# A fitted model's guesses for known or invented materials (not calculations)

triclinic F4In2MgS in #2 by ML-DFT (r2SCAN) (remark: without LO-TO splitting) -> top zone-centre optical mode 465 1/cm
tetragonal C2MoSiTa4 in #140, (211) face by ML-DFT (r2SCAN) -> work function 4.04 eV